Formula  Space group  Functional  Remark  Result
Li2ZnSiSe4  I-4  ML-r²SCAN  -  static dielectric constant 8
cubic LaIrCu$_4$  F-43m  ML-HSE06  -  estimated band gap 0.0 eV
AlSi on top of a-SiO$_2$  -  ML-r²SCAN  a learned potential made the glass; this method failed a lab check  effective work function 3.9 eV
GaAs0.9375Sb0.0625/Zn0.0625Mg0.9375S on GaAs(001)  -  ML-HSE06 + spin-orbit coupling  this method failed a lab check  electron barrier from the first layer into the second 0.5 eV
C6H4N8O3  C2/c  ML-r2SCAN+rVV10  -  estimated band gap 2.6 eV
Si covered by a-Sc$_2$Hf$_2$O$_7$  -  ML-r2SCAN with hybrid band edges  a learned potential made the glass; this method failed a lab check  electron barrier 1.5 eV
orthorhombic PrSnGe(112) surface  Cmcm  ML-r2SCAN+rVV10  -  work function 3.7 eV
orthorhombic Sr$_2$Al$_6$O$_{11}$  Pnnm  ML-r²SCAN  -  static dielectric constant 11
P4/nmm NaMgAs(001) on P42/mnm TiO2(100), fit 2  -  ML-r2SCAN+rVV10 with HSE06 band edges  -  valence offset (film less substrate) 3.0 eV
Sc3Hf on amorphous HfO2  -  ML-r²SCAN  a learned potential made the glass; this method failed a lab check  effective work function 3.4 eV
cubic Cs$_2$LiYbBr$_6$  Fm-3m  ML-r2SCAN+rVV10  -  hole mass 2.0 m_e
melt-quenched amorphous Ta$_{0.65}$Al$_{0.25}$Bi$_{0.1}$O$_{2.15}$  -  ML-r2SCAN+rVV10  a learned potential made the glass  formation energy -2.9 eV/atom
monoclinic Hf$_7$TeO$_{16}$  C2  ML-r²SCAN  -  bulk modulus 188 GPa
trigonal Ba$_8$PtHf$_7$O$_{24}$(0001) surface  P-3m1  ML-r²SCAN  -  ionization potential 4.3 eV
hexagonal Ho$_3$N$_2$Se  P6$_3$/mmc  ML-r²SCAN  -  shear modulus 97 GPa
barium titanium nitride BaTiN2  P4/nmm  ML-r²SCAN  -  electronic permittivity by r2SCAN 7.6